This document contains no calculations or measurements, only machine-learned estimates of what each named method would give. Some random noise has been added.

This section concerns the Li interstitial at the interface that Si(001) forms with Na (bcc) (remark: an idealized interface), whose solute segregation energy (energy with the dopant at its preferred interface site less that with it in the semiconductor) in ML-predicted r2SCAN is -0.4 eV.
Checked the ML-predicted r2SCAN relaxed separation work for a film of RuAl(110) on tungsten carbide-type MoC(10-10) with F at 8.2 atoms per nm² at the interface (remark: not checked against measurements) and got 0.43 J/m².
For an interstitial Cu atom immediately neighbouring the Nb interstitial in SiGe, ordered as zinc blende (the real alloy is random), we find the ML-predicted HSE06 binding energy (drop in energy from two distant neutral defects to one neutral pair) to be 0.3 eV.
When TiSi2(010) (C49 structure) coated with Sn(100), with Cr at a dose of 8.0e14 cm^-2 at the boundary (remark: not checked against measurements) is treated with ML-predicted r2SCAN, the interfacial work of separation is 2.6 J/m².
At the ML-predicted r2SCAN level, the segregation energy (final minus initial energy as the dopant leaves the semiconductor interior for the best interface site) for the H_i defect in the interfacial region of Yb (fcc)/Si(110) (remark: an idealized interface) is -1.4 eV.
With the ML-predicted HSE06 functional, the binding energy (cost of moving the two defects far apart, all species neutral) for vanadium substituting for La and the Pd_La substitutional defect side by side in La2O3 (P-3m1) works out to 0.6 eV.
The ML-predicted HSE06 incremental interstitial binding energy for germanium containing the Ti_i defect attached to a cluster of two N substituted next to a vacancy (remark: all defects neutral) is 4.2 eV.
According to ML-predicted HSE06, the interstitial-to-cluster binding energy for a single Li interstitial attached to a monovacancy with three Al substituted in its first shell in Ge (Fd-3m) (remark: all defects neutral) equals 1.0 eV.
For an interstitial Al atom at the TiAl3 (D022)/Si(001) interface (remark: an idealized interface), the ML-predicted r2SCAN segregation energy (best interface site versus semiconductor bulk, negative values favour pile-up) is -1.4 eV.
